Machine-learning estimates, not calculations

Task: estimate the surrogate HSE06 result for a single Cd atom replacing La and Zr substituting for La side by side in hexagonal La2O3 [P-3m1].
Answer: equilibrium binding energy at the conduction band's bottom 0.16 eV

Task: estimate the ML-predicted HSE06 result for B on Ge's site next to interstitial Ni in zinc-blende SiGe [F-43m] (an ordered alloy).
Answer: energy lowering upon pairing, B_Ge(-1) + Ni_i(+1) → B_Ge–Ni_i(0) 0.49 eV

Q: What does ML-DFT-HSE06 give for the vanadium interstitial next to C incorporated on the Hf sublattice in monoclinic hafnium oxide [P2$_{1}$/c]?
A: The pair binding energy (positive if bound) for (C$_{Hf}$–vanadium$_{i}$)[2-] from C$_{Hf}$[2-] + vanadium$_{i}$[0] is 3 eV.

Q: What does ML-predicted HSE06 give for S occupying one C site and Cu at a site normally held by Si on neighbouring sites in 4H-SiC?
A: The binding energy (positive if they attract) (Cu_Si(-2) + S_C(+2) → Cu_Si–S_C(0)) is 2.93 eV.

Q: What does ML-predicted HSE06 give for the Fe_Al-Zn_Al pair in w-AlN?
A: The pair binding energy at total charge 0 is 0.34 eV.

Q: What does ML-estimated HSE06 give for a nearest-neighbor pair of a N atom occupying an O site and Mo in place of one Hf atom in HfSiO4 [I41/amd]?
A: The binding energy for all-neutral constituents is 1.97 eV.

Q: What does ML-HSE06 give for the Mn_In-Zn_In pair in InGaZnO4 [P2/m] (an ordered alloy)?
A: The reaction energy gain for Mn_In(+1) + Zn_In(-1) → Mn_In–Zn_In(0) is 0.49 eV.

Task: estimate the estimated HSE06 result for Se on O's site next to Sr on Al's site in α-Al2O3.
Answer: binding energy of the complex formed via Se_O(+2) + Sr_Al(+1) → Se_O–Sr_Al(+3) 2.39 eV

Task: estimate the ML-estimated HSE06 result for a vacancy left by a missing O atom directly beside the Sn_Si substitutional defect in α-quartz SiO2 [P3221].
Answer: association energy for Sn_Si(-1) + v_O(-1) → Sn_Si–v_O(-2) 2.14 eV

Task: estimate the surrogate HSE06 result for Br on N's site next to K on Ga's site in wurtzite GaN.
Answer: pair binding energy at total charge 0 2.34 eV

Q: What does ML-estimated HSE06 give for a complex of Hf substituting for Cu and N on the O sublattice at nearest-neighbour separation in Cu2O [Pn-3m]?
A: The binding energy with pair and constituents neutral is 2.05 eV.

Q: What does surrogate HSE06 give for F on O's site next to Lu on Ga's site in beta-Ga2O3?
A: The binding energy (positive if they attract) (between neutral defects) is 0.11 eV.